ML-r2SCAN+rVV10 gives melt-quenched amorphous Si<sub>34.4</sub>Ca<sub>7</sub>O<sub>24</sub>N<sub>34.6</sub> (remark: a learned potential made the glass) an E of 149 GPa.
ML-r2SCAN with HSE06 band edges gives the interface between Na and diamond(110) (remark: this method failed a lab check) a Schottky barrier Φ<sub>n</sub> of 3.69 eV.
ML-HSE06 predicts that substitutional N on the Se site in Mg<sub>2</sub>Sb<sub>2</sub>Se<sub>6</sub> (R-3, no. 148) (remark: further charges may be stable) has an acceptor level (1-/0) above E<sub>v</sub> of 0.12 eV.
ML-HSE06 gives OsBa<sub>3</sub>O<sub>4</sub> (I4/mmm, no. 139) an estimated band-gap energy of 0.65 eV.
ML-r2SCAN with HSE06's shift gives amorphous Sb9Al22S50W19 (remark: a learned potential made the glass; this method failed a lab check) an estimated Tauc optical gap of 2.10 eV.
ML-r2SCAN gives a (110)-oriented surface of Mg<sub>3</sub>Sc (P4/mmm, no. 123) an E<sub>surf</sub> of 1.00 J/m2.
ML-r2SCAN gives a (010)-oriented surface of Ga<sub>2</sub>Ni<sub>4</sub>Mg<sub>3</sub> (C2/m, no. 12) a workfunction of 4.15 eV.
ML-r2SCAN with HSE06 band edges predicts that the interface between VAu<sub>2</sub> and c-BN(001) (remark: this method failed a lab check) has a Schottky barrier Φ<sub>n</sub> of 3.12 eV.
ML-r2SCAN predicts that Ru<sub>9</sub>Sn<sub>3</sub>ScY<sub>3</sub>Ba (P-3, no. 147) has an estimated band-gap energy of 0.00 eV.
ML-r2SCAN gives MgMn2Ir3 (P4mm) a room-temperature resistivity of 18.6 uOhm cm.
ML-r2SCAN predicts that Rh<sub>3</sub>Y<sub>2</sub>Ca (P4/mmm, no. 123) has a shear modulus G of 38.9 GPa.
ML-r2SCAN with HSE06 band edges predicts that the interface between HfRh<sub>3</sub> and Si(100) (remark: this method failed a lab check) has a Schottky barrier Φ<sub>n</sub> of 0.56 eV.
ML-r2SCAN+U and HSE06 gives Co<sub>2</sub>Ba<sub>2</sub>ClF<sub>7</sub> (P2<sub>1</sub>/m, no. 11) a high-frequency dielectric constant of 2.56.
ML-r2SCAN predicts that ordered Cd<sub>0.5</sub>Zn<sub>0.5</sub>O (I-42d, no. 122) has an average lattice thermal conductivity κ<sub>L</sub> at 300 K without isotope scattering (Boltzmann transport equation, r2SCAN) of 10.7 W/mK.
ML-r2SCAN+rVV10 gives CsRb3Br4 (Cmmm) an E<sub>f</sub> of -2.00 eV atom⁻¹.
ML-r2SCAN gives Cd<sub>2</sub>MgRb<sub>3</sub>F<sub>9</sub> (P-3m1, no. 164) a hole effective mass of 2.25 m0.